Compound  Space group  System  Method  Remark  Result
potassium tantalum oxide (K2Ta15O32)  R-3  (11-23) face  ML-RPBE  -  DFT (RPBE) adsorption energy for H* -0.9 eV
GaAsP (P content 18.75%)–In0.3125Al0.1875Ga0.5As heterointerface, strained to GaAs (001)  -  -  ML-HSE06 + SOC  this method failed a lab check  conduction band offset of the second layer with respect to the first layer -0.2 eV